Rough figures, taken from calculations and perturbed at random

GeO2 in P42/mnm, Pd(i), q = +2, rutile; approximate r2SCAN; migration enthalpy (along [0 0 1]) 0.98 eV
bulk 2H-MoS2, Br_i(+1); approximate r2SCAN (remark: The test that the top is a first-order saddle didn't settle); migration barrier (within the (0 0 1) plane) 0.02 eV
BN in P63/mmc, Co atom at an interstitial site [+1], hexagonal, unpaired electrons: 2; approximate HSE06; migration enthalpy (within the (0 0 1) plane) 0.36 eV
ZnO, +2 state of Mg atom at an interstitial site, wurtzite; approximate r2SCAN; migration energy (within the (0 0 1) plane) 0.73 eV
HfSiO4, mobile interstitial Al in the +1 charge state, zircon-type; approximate r2SCAN; hopping barrier for long-range diffusion (in all three dimensions) 2.18 eV
In2O3, diffusing Co interstitials in the +3 charge state, bixbyite; approximate r2SCAN (remark: At the highest saddle the closed shell isn't the lowest electronic state; If the spin changes on the way, to 2 unpaired electrons, the barrier in r2SCAN in the smaller cell could be as low as 1.27 eV; If the spin changes on the way, to 4 unpaired electrons, the barrier in r2SCAN could be as low as 1.04 eV; If the spin changes on the way, to 4 unpaired electrons, the barrier in HSE06 could be as low as 0.83 eV); migration barrier (in all three dimensions) 1.85 eV
Al2O3, Fe_Al–V_Al pair [-3], corundum, unpaired electrons: 5; approximate HSE06 (remark: 1 of the search's elastic bands or relaxations gave no result, which could hide a lower path); activation energy for migration (in all three dimensions) 2.31 eV